Rough figures, taken from calculations and perturbed at random

We ran approximate HSE06 on Ti on the Zr sublattice and a single Ge atom replacing Zr side by side in monoclinic ZrO2 and found that its binding energy (positive if they attract) (Fermi level at the conduction band's bottom) is 0.33 eV. We ran approximate HSE06 on the 1NN complex of a single Be atom replacing Ga with one Li atom in place of a host Ga atom in wurtzite GaN (P63mc) and found that its equilibrium binding energy at the conduction band's bottom is -1.08 eV. We ran approximate HSE06 on S on O's site next to interstitial Cu in monoclinic HfO2 (remark: a level of S_O–Cu_i may be missing) and found that its binding energy (positive if they attract) (S_O(0) + Cu_i(+2) → S_O–Cu_i(+2)) is 0.54 eV. We ran approximate HSE06 on Hf substituting for Al next to a Zr atom occupying an Al site in alpha-Al2O3 (R-3c) and found that its stabilization energy of the pair in Hf_Al(0) + Zr_Al(-1) → Hf_Al–Zr_Al(-1) is 2.22 eV. We ran approximate HSE06 on a S_C substitution next to an oxygen atom at an interstitial site in 4H-SiC and found that its binding energy (positive if they attract) (S_C(+2) + O_i(-2) → S_C–O_i(0)) is 1.45 eV. When the B_Al-Hf_Al pair in wurtzite AlN is calculated with approximate HSE06, the binding energy of the -1 complex is 0.9 eV. We ran approximate HSE06 on a nearest-neighbor pair of a Mg atom occupying a Si site and C in place of one Si atom in α-quartz SiO2 (remark: the host may rearrange around C_Si–Mg_Si(+1); C_Si–Mg_Si can rearrange into a lower defect; the host may rearrange around Mg_Si(+1); a lower state of Mg_Si(+1) may be missing) and found that its energy lowering upon pairing, C_Si(0) + Mg_Si(+1) → C_Si–Mg_Si(+1) is 1.54 eV. When the C_O-V_O pair in Hf0.5Zr0.5O2 in hafnia's polar orthorhombic form, with Hf and Zr in alternate (001) planes is calculated with approximate HSE06, the charge-neutral pair binding energy is 3.02 eV. We ran approximate HSE06 on a nearest-neighbor pair of a S atom occupying a N site and Mg substituting for B in c-BN and found that its binding energy at E_F = the conduction band's bottom is 0.02 eV. When the C_O-Sn_In complex in bixbyite In2O3 is calculated with approximate HSE06, the neutral binding energy is 0.35 eV.